Machine-learning estimates, not calculations

At the estimated HSE level, the complex formed by interstitial F and a substitutional B impurity in diamond-cubic germanium [Fd-3m] (remark: shallow levels aren't counted) shows an ε(0/-2) − E_v of 0.58 eV.

According to ML-HSE, S on O's site next to interstitial Li in HfO2 [Pca21] (remark: shallow levels aren't counted) has an ε(+3/+1) − E_v of 1.87 eV.

According to estimated HSE, the complex formed by substitutional P on the O site and substitutional Cl on the O site in α-aluminum(III) oxide (remark: shallow levels aren't counted) has an ε(+3/+2) − E_v of 1.63 eV.

According to estimated HSE, the complex formed by substitutional Mg on the Si site and substitutional B on the Si site in 4H-carborundum (remark: shallow levels aren't counted) has an acceptor ionization energy (0/-1) of 0.7 eV.

According to ML-estimated HSE, the complex formed by interstitial Cl and a substitutional Pd impurity in diamond cubic elemental silicon (remark: shallow levels aren't counted) has an acceptor ionization energy (0/-1) of 0.98 eV.

At the ML-predicted HSE level, Sn on B's site next to interstitial Ni in h-BN [P63/mmc] (remark: shallow levels aren't counted) shows an acceptor ionization energy (0/-1) of 3.67 eV.

At the ML-predicted HSE level, the complex formed by a Ga monovacancy and substitutional Te on the O site in indium gallium zinc oxide (InGaZnO₄) [P2/m] (ordered mixed crystal) (remark: shallow levels aren't counted) shows an ε(-1/-3) − E_v of 2.83 eV.

According to surrogate HSE, the complex formed by substitutional W on the In site and substitutional W on the In site in c-diindium trioxide (remark: shallow levels aren't counted) has an ε(+5/+4) − E_v of 1.85 eV.